Surrogate-model predictions for real and hypothetical materials

When the neutral oxygen vacancy in K2TiO6H6 [R-3] (O-rich limit) is calculated with ML-r2SCAN+rVV10, the E_f is 3.96 eV.
When a neutral Mg vacancy in Ba3OsMg3 [C2/m] (Mg-rich) is calculated with ML-r2SCAN, the E_f is 0.71 eV.